* amorphous Na0.7Si0.15Ge0.09Hf0.06O0.95: ML-r2SCAN meta-GGA (remark: a learned potential made the glass) static dielectric constant 8.2
* amorphous As76Ge24: ML-r2SCAN meta-GGA (remark: a learned potential made the glass) static dielectric constant 16.5